ML estimates for real and hypothetical materials (not simulated directly):

[ML-r2SCAN] trigonal Ba₂RhSn₆ (P3̄m1, trigonal): mean imaginary part of the interband dielectric function from 800 to 2500 nm = 41.6